Surrogate-model predictions

[estimated HSE06] cuprite Cu2O, complex of substitutional Mg on the Cu site and As substituting for Cu at nearest-neighbour separation: complex binding energy, As_Cu(0) + Mg_Cu(+1) → As_Cu–Mg_Cu(+1) = 0.51 eV
[surrogate HSE06] wurtzite AlN, single Ti atom replacing Al and Br substituting for N side by side: binding energy at E_F = mid-gap = -0.24 eV
[ML-r2SCAN] InGaAs2 (P-4m2), interstitial I diffusion, ordered zinc-blende, charge +3: migration barrier = 1.31 eV
[ML-predicted HSE06] zinc-blende AlAs, interstitial Zr atom [+2]: kinetic barrier to long-range diffusion = 1.79 eV